Learned estimates of DFT results for materials that may not exist

crystal & space group & system & functional & conduction band minimum below the vacuum level [eV] \\
\hline
In6WO12 & R-3, rhombohedral & (10-17)-oriented surface, from the bulk band edges & ML-r²SCAN & 4.53 \\